ML-hybrid DFT (HSE06) predicts that BaS2O7 in P-1 has a high-frequency dielectric constant of 2.2.
ML-DFT (r2SCAN) gives Rb6MgCl8 in Cmce an electronic contribution to the dielectric constant from r2SCAN of 2.3.
ML-hybrid DFT (HSE06) gives Sr2SiSe4 in Ama2 a high-frequency dielectric constant of 5.0.
ML-hybrid DFT (HSE06) predicts that BaLaTa2O3N3 in P1 has a high-frequency dielectric constant of 6.5.
ML-HSE06+D3 gives Cu2MnTiTe4 in I-42m a high-frequency dielectric constant of 10.
ML-r2SCANh gives Nd2Y4Cu6O15 in Pc a high-frequency dielectric constant of 5.0.
ML-DFT (r2SCAN) gives cadmium germanium nitride (CdGeN2) in I-42d a high-frequency dielectric constant of 6.3.
ML-r2SCAN and r2SCAN+rVV10 predicts that Np2OCl8 in Immm has a high-frequency dielectric constant of 3.7.